All results below come from a machine-learned surrogate that estimates what the named method would give; none is a calculation or measurement. Some random noise has been added.

The relaxed work of separation (cost per unit area of detaching the film, with the impurity on the more favourable face) obtained with surrogate r2SCAN for a film of Ag(111) on Hf-ended aluminium diboride-type HfB2(0001) with 0.89 ML of B at the interface (remark: not checked against measurements) is 2.3 J/m².
Our surrogate r2SCAN+rVV10 estimate of the relaxed separation energy per unit area for the Co(0001)/Pt-ended PtCoO2(0001) (delafossite structure) interface after the addition of H at a dose of 6.3e14 cm^-2 (remark: this method has passed no lab check, and failed one on pairs that react) is 4.2 J/m2.
The relaxed interfacial work of separation that surrogate r2SCAN+rVV10 assigns to a film of Cu3Au(111) on IrO2(101) (rutile structure) with 10.2 atoms of Cr per square nanometre at the interface (remark: this method has passed no lab check, and failed one on pairs that react) is about 2.8 J/m².
The surrogate r2SCAN+rVV10 functional places the relaxed work of adhesion for the interface between Al(001) and Ti-ended TiB2(0001) (aluminium diboride structure) containing 2.1 O atoms per square nanometre (remark: this method has passed no lab check, and failed one on pairs that react) at 3.48 J/m2.
Surrogate r2SCAN+rVV10 work of separation after relaxation for the Au(001)/IrO2(110) (rutile structure) junction incorporating H at a coverage of 0.67 ML (remark: this method has passed no lab check, and failed one on pairs that react): about 1.0 J/m2.
The relaxed film-substrate work of separation obtained with surrogate r2SCAN+rVV10 for NiAl(110)/Ti-ended TiB2(0001) (aluminium diboride structure) with F impurities at 1.3e15 cm⁻² between film and substrate (remark: this method has passed no lab check, and failed one on pairs that react) is 0.4 J/m2.
